# Output of a DFT surrogate for known or invented materials (not simulated directly)

ML-r2SCAN+rVV10 with HSE06 band edges run on ML phosphorene/Nb(110) interface (remark: this method failed a lab check) finished: φBn = 0.60 eV